Estimates for ideal, clean interfaces

ML-r²SCAN+rVV10 gives Fm-3m Cu(110) on Pnnm Zr2Se(010) an ideal work of separation (W_sep) of 2.82 J/m².

ML-r²SCAN+rVV10 predicts that CsCl-type HoRh (111)/cubic AlAs (110) (remark: this method failed a lab check: work of separation) has an ideal work of separation (W_sep) of 2.36 J/m².

ML-r²SCAN+rVV10 gives trigonal Mg3Sb2 (0001)/monoclinic Te2O5 (100) an ideal work of separation (W_sep) of 2.95 J/m².

ML-r²SCAN+rVV10 gives tetragonal NbRu (110)/cubic TaC (100) an ideal work of separation (W_sep) of 3.6 J/m².